# Neural-network predictions for known or invented materials (not simulated directly)

B₂BaGeO₆ (R3̄); ML-r²SCAN; hole mass: 3 m₀
H₄MoNS₂SbSe₂ (I4̄); ML-r2SCAN+rVV10; hole mass: 1.7 m₀
FrNaPbCl6 (P312); ML-r²SCAN; hole mass: 14 m₀
La₂LiPTe₂ (P3̄m1); ML-r2SCAN+rVV10, without spin-orbit coupling, averaged at 300 K, over all directions; average effective mass of holes: 0.7 m₀
Co₃O₁₁TiWZr₂ (P1̄); ML-r2SCAN+U; hole mass: 9 m₀
Al₂Br₈Mg (R32); ML-r2SCAN+rVV10; hole mass: 6 m₀
orthorhombic perovskite yttrium cobaltite; ML-r2SCAN+U; hole mass: 6 m₀
Br₂Ca₅FH₅S (Cm); ML-r²SCAN; hole mass: 1.6 m₀
C₅H₈F₄N₂O (C2/c); ML-r2SCAN+rVV10; hole mass: 10 m₀
Bi2ZnMnO6 (P21/c); ML-r2SCAN+U, averaged at 300 K; average effective mass of holes: 1.9 m₀
Cl₄CsLa (C2/c); ML-r2SCAN+rVV10; hole mass: 5 m₀
As₁₃Ca₁₁Ga₃In₄ (Cccm); ML-r2SCAN+rVV10; hole mass: 0.6 m₀